rhombohedral SrSnTe2 (R3m, No. 160) / ML-r²SCAN+rVV10 / mean linear CTE at 300 K: 13.7 ×10⁻⁶ K⁻¹
monoclinic CaBi2RuO6 (C2, No. 5), neutral Ru vacancy, Ru-rich regime / ML-r²SCAN / E_f: 3.05 eV
Ca2N contact on AlGaSb2(001) / ML-r²SCAN with HSE06 band edges (remark: this method failed a lab check) / E_c − E_F at the interface: 0.30 eV
hexagonal Y5ZnSn3 (P6_3/mcm, No. 193) / ML-r²SCAN, quasi-harmonic to first order / mean linear thermal expansion coefficient at 300 K from r2SCAN: 12.1 ×10⁻⁶ K⁻¹
(1 0 0)-oriented tetragonal Fe2Pt9Au surface (P4/mmm, No. 123) / ML-r²SCAN / surface formation energy: 2.00 J m-2
amorphous Mg62Ir38 oxynitride with 21% N / ML-r²SCAN (remark: a learned potential made the glass) / ε_s: 14.1
ZrHfO4 (P-421m) / ML-r²SCAN / isotropic average of the lattice thermal conductivity tensor at 300 K without isotopic disorder (phonon Boltzmann equation, r2SCAN meta-GGA): 9.8 W/mK
amorphous iron-silicon-arsenic-antimony-tellurium (15 at.% Fe, 11 at.% Si, 28 at.% As, 15 at.% Sb and 31 at.% Te) / ML-r²SCAN+D3 (remark: a learned potential made the glass) / energy of formation (E_form): -0.15 eV per atom